| Crystal | Symmetry | Case | Theory | Remark | Result |
|---|---|---|---|---|---|
| RuSc2P | P21/m | neutral Sc monovacancy, Sc-rich | ML-r²SCAN | - | formation energy 3.1 eV |
| a-SiBC:H (26 at.% Si, 17 at.% B, 6 at.% C and 51 at.% H, 1.872 g/cm3) | - | - | ML-r2SCAN+rVV10 | a learned potential made the glass | formation energy per atom (E_form) 0.1 eV/atom |
| La15Ti2Nb4S18 | I4/mmm | - | ML-HSE | - | estimated VBM–CBM gap 0.0 eV |
| (10-12) SrCu2O3 surface | P-3m1 | - | ML-r²SCAN | - | H adsorption energy (r2SCAN) -1.4 eV |
| Sn8AgAu2 | P4/mmm | - | ML-r²SCAN | - | shear modulus of elasticity 10 GPa |
| (2 0 1) VSc4C4 surface | C2/m | - | ML-r²SCAN | - | surface energy 1.5 J/m2 |
| GaAs0.375P0.25Sb0.375/Al0.6875Ga0.3125As0.5P0.5 interface, coherently strained to (110)-oriented Cd0.4375Mg0.5625S0.9375Se0.0625 | - | - | ML-HSE06 + SOC | this method failed a lab check | valence band offset ΔEv (positive if lower in Al0.6875Ga0.3125As0.5P0.5) 0.8 eV |
| amorphous Te66Hf34 oxide | - | - | ML-r2SCAN+rVV10 | a learned potential made the glass | elastic modulus (E) 60 GPa |
| amorphous Sn71Sr22Zn7 oxide | - | - | ML-r2SCAN+rVV10 | a learned potential made the glass | elastic modulus (E) 100 GPa |
| FeCoIrP metallic glass (atomic ratio Fe:Co:Ir:P = 57:11:4:28) | - | - | ML-r²SCAN | a learned potential made the glass; the modulus is about 15% above a fully relaxed glass's | elastic modulus (E) 152 GPa |
| In7AlAs8 | F-43m | Rh on In's site, in the growth that favours it most | ML-r2SCAN with HSE06 band edges | further charges may be stable | defect formation energy E^f for a mid-gap Fermi level 2.3 eV |
| PtP2S6 | C2 | - | ML-r2SCAN and r2SCAN+rVV10 | - | electronic part of the relative permittivity (εel) 9 |